These calculated values have been blurred a little, so none is exact.

The entry for I4/mmm ZrH2(112) on Pm-3m TlBr(110) (remark: this method failed a lab check: a barrier's change between two metals on one substrate) records the approximate r²SCAN+rVV10 with HSE06 band edges Schottky barrier height for electrons as about -0.36 eV.
The approximate r²SCAN+rVV10 with HSE06 band edges functional places the Schottky barrier height for electrons for Ag(001) on GeO2(100) (rutile structure) at -0.2 eV.
Here the Schottky barrier height for electrons for the NiAl(110)–1L BiOI interface (remark: this method failed a lab check: a barrier's change between two contacts, against spectra) is given by approximate r²SCAN+rVV10 with HSE06 band edges as about -0.22 eV.
Approximate r²SCAN+rVV10 with HSE06 band edges Schottky barrier height for electrons for InBi(001) (P4/nmm) on GeAsSe(001) (Pnna) (remark: this method failed a lab check: a barrier's change between two metals on one substrate): about 1.0 eV.
Method: approximate r²SCAN+rVV10 with HSE06 band edges; property: Schottky barrier height for electrons; structure: TiSi(210) (Pnma) on ZnWO4(010) (P2/c) (remark: this method failed a lab check: a barrier's change between two metals on one substrate); value: about 0.4 eV.
The Schottky barrier height for electrons for NiS(11-20) (R3m) on MgGeAs2(110) (I-42d) (remark: this method failed a lab check: a barrier's change between two metals on one substrate), according to approximate r²SCAN+rVV10 with HSE06 band edges, is 0.65 eV.
With exchange and correlation described by approximate r²SCAN with HSE06 band edges, the Schottky barrier height for electrons for WRh3/6H-SiC(0001) (remark: this method failed its lab check) is 1.73 eV.
Based on approximate r²SCAN with HSE06 band edges, the Schottky barrier height for electrons for LaZn5/Si(111) (remark: this method failed its lab check) is estimated at about -0.10 eV.
Note on YGa/3C-SiC(110) (remark: this method failed its lab check): Schottky barrier height for electrons with approximate r²SCAN with HSE06 band edges is 0.3 eV.
In the case of ZrCu5/diamond(111) (remark: this method failed its lab check), the Schottky barrier height for electrons from approximate r²SCAN with HSE06 band edges is about 4.29 eV.
At the approximate r²SCAN with HSE06 band edges level, the Schottky barrier height for electrons for Fe3Si/Si(001), with Se segregated at the interface (remark: this method failed its lab check) is 0.39 eV.
Modelling V6Si5(011) (Ibam) on Si3N4(10-10) (P31c) (remark: this method failed a lab check: a barrier's change between two metals on one substrate) with approximate r²SCAN+rVV10 with HSE06 band edges, one finds that the Schottky barrier height for electrons is about 3.6 eV.
